A fitted model's guesses (not first-principles results):

[ML-r2SCAN with HSE06 band edges] YSF (R-3m), Y vacancy, in the growth that favours it most (remark: further charges may be stable): formation energy (EF = Eg/2) = 3.06 eV
[ML-r2SCAN+rVV10 with HSE06 band edges] Cd3Te2Se (Cc, No. 9), H interstitial, Δμ at the growth limit of lowest defect ΔHf (remark: further charges may be stable): formation energy (EF = Eg/2) = 1.69 eV
[ML-r2SCAN with HSE06 band edges] Ga2Ag2Se3S (C2, No. 5), substitutional Br on the Se site, Δμ at the growth limit of lowest defect ΔHf (remark: further charges may be stable): formation energy (EF = Eg/2) = 0.72 eV
[ML-r2SCAN+rVV10 with HSE06 band edges] Te2Se3F2 (P-1, No. 2), interstitial Se, Δμ at the growth limit of lowest defect ΔHf (remark: further charges may be stable): formation energy (EF = Eg/2) = 1.14 eV
[an ML model of the study of a defect (r2SCAN, against HSE06's band edges)] ordered Sc0.25Al0.75N (Amm2, No. 38), Cl interstitial (remark: further charges may be stable): defect formation energy for a midgap Fermi level, minimized over the allowed atomic chemical potentials = 6.52 eV
[ML-r2SCAN+rVV10 with HSE06 band edges] ordered Mg0.5Cd0.5Te (I-42d, No. 122), substitutional Li on the Mg site, Δμ at the growth limit of lowest defect ΔHf (remark: further charges may be stable): formation energy (EF = Eg/2) = 0.18 eV
[ML-r2SCAN+rVV10 with HSE06 band edges] CdTe (cadmium telluride) (F-43m, No. 216), substitutional P on the Te site, Δμ at the growth limit of lowest defect ΔHf (remark: further charges may be stable): formation energy (EF = Eg/2) = 0.50 eV
[ML-r2SCAN+rVV10 with HSE06 band edges] RbSb2 (rubidium antimonide) (C2/m, No. 12), substitutional Fe on the Sb site, Δμ at the growth limit of lowest defect ΔHf (remark: further charges may be stable): formation energy (EF = Eg/2) = 1.84 eV
[ML-r2SCAN+rVV10 with HSE06 band edges] Cu2ZnGeTe4 (I-4), interstitial H, in the growth that favours it most (remark: further charges may be stable): formation energy (EF = Eg/2) = 1.78 eV
[ML-r2SCAN with HSE06 band edges] ordered Cd0.25Zn0.75S (I-42m, No. 121), Zn antisite on the S site, Δμ at the growth limit of lowest defect ΔHf (remark: further charges may be stable): formation energy (EF = Eg/2) = 2.48 eV
[ML-r2SCAN with HSE06 band edges] GaAs (gallium arsenide) (F-43m, No. 216), substitutional Sb on the As site, Δμ at the growth limit of lowest defect ΔHf (remark: further charges may be stable): formation energy (EF = Eg/2) = 0.22 eV
[ML-r2SCAN with HSE06 band edges] Ba6Ta2Nb4O21 (barium tantalum niobium oxide) (P2/m, No. 10), interstitial Nb, Δμ at the growth limit of lowest defect ΔHf (remark: further charges may be stable): formation energy (EF = Eg/2) = -2.68 eV